Machine-learning estimates for materials that may not exist (not calculations).

* K2HfF6 in Fm-3m: ML-r2SCAN meta-GGA transverse wave speed c_T 1.60 km s⁻¹
* scandium tantalate in No. 2: ML-r2SCAN meta-GGA energy difference between the first and second conduction bands 0.07 eV